# Neural-network predictions for possibly hypothetical materials (not first-principles results)

Mo2Pb3O9 [R-3m] was studied in an ML model of a calculation of effective masses (r²SCAN on HSE06's structure, without spin-orbit coupling), where its mean hole mass equals 1.62 mₑ.
the Ni(001)/V2C(111) interface was studied in ML-r²SCAN+rVV10 (remark: this method failed a lab check), where its work of separation equals 4.30 J/m².
V2BaO2F8 [P-1] (T/K = 300) was studied in ML-r²SCAN+rVV10, where its isotopically pure lattice thermal conductivity equals 1.36 W/(m K).
Within ML-HSE06 hybrid DFT, Pb4Bi2Te2O13 [C2221] is found to have a formation energy of -1.11 eV/atom.
Within ML-r2SCAN meta-GGA, Rh2CoNb [P4/mmm] is found to have a formation energy of -0.39 eV/atom.
Re in W at 650 K was studied in ML-r2SCAN meta-GGA, where its free energy of segregation to grain boundaries equals -0.56 eV.
MnBi2O6 [P-31m] was studied in ML-r²SCAN+rVV10, where its shear modulus equals 68 GPa.
A dilute Hf solute in Ir [Fm-3m] was studied in ML-r2SCAN meta-GGA, where its heat of solution from its element equals -2.50 eV.
the interface between Y3Ge5 and CdTe(110) was studied in ML-r2SCAN meta-GGA, where its interface energy equals -0.23 J/m².
Hg3CdMg2S6 [Imm2] was studied in ML-r²SCAN+rVV10, where its bulk modulus equals 62 GPa.
the Cd0.0625Mg0.9375Se/In0.75Ga0.25As heterojunction on a (001) InP substrate was studied in ML-HSE06+SOC (remark: this method failed a lab check), where its electron barrier from the first layer into the second equals -1.09 eV.
Within ML-r2SCAN meta-GGA, (Nb,Na)Ox-inserted amorphous SiO2/HfO2 (inserted cations: 75% Nb, 25% Na) (remark: a learned potential made the glass; this method failed a lab check; the HfO2 is largely crystalline) is found to have a threshold shift of -0.650 V.